compound  space group  system  theory  lattice thermal conductivity [W/(m K)]
AgTlGeS$_{4}$  I$\bar{4}$, No. 82  calculated at 300 K  ML-r2SCAN+rVV10  1.1
Sr$_{2}$InTaO$_{6}$  P2$_{1}$/m, No. 11  calculated at 300 K  ML-r2SCAN meta-GGA  3.5
Y$_{2}$Ag$_{2}$SeS$_{3}$  Cm, No. 8  calculated at 300 K  ML-r2SCAN meta-GGA  1.6
Sr$_{2}$Mn$_{2}$OSe$_{2}$F$_{2}$  I4/mmm, No. 139  calculated at 300 K  ML-r2SCAN meta-GGA  1.8
YScZrO$_{5}$  C2/c, No. 15  calculated at 300 K  ML-r2SCAN meta-GGA  3.5
Ag$_{2}$Al$_{2}$Te$_{3}$Se  C2, No. 5  calculated at 300 K  ML-r2SCAN+rVV10  1.0
HfOTe  P4/nmm, No. 129  calculated at 300 K  ML-r2SCAN+rVV10  9
Sc$_{4}$N$_{2}$Se$_{3}$  C2/c, No. 15  calculated at 300 K  ML-r2SCAN+rVV10  4
Sr4CrNbO8  Cmmm  at 300 K  ML-r2SCAN+U  4
calcium metaantimonate  P$\bar{3}$1m, No. 162  calculated at 300 K  ML-r2SCAN meta-GGA  13
Ag2WO4  Fd-3m  at 300 K  ML-r2SCAN meta-GGA  0.9
AuAlTeSe  Cc  at 300 K  ML-r2SCAN meta-GGA  0.9
Zn$_{4}$Te$_{3}$S  R3m, No. 160  calculated at 300 K  ML-r2SCAN meta-GGA  9
RbPaOS$_{2}$  P2$_{1}$/m, No. 11  calculated at 300 K  ML-r2SCAN+rVV10  1.3
Mg$_{5}$Ge$_{2}$O$_{8}$F$_{2}$  P2$_{1}$/c, No. 14  calculated at 300 K  ML-r2SCAN meta-GGA  9
YSiTe$_{3}$  R$\bar{3}$, No. 148  calculated at 300 K  ML-r2SCAN meta-GGA  3.2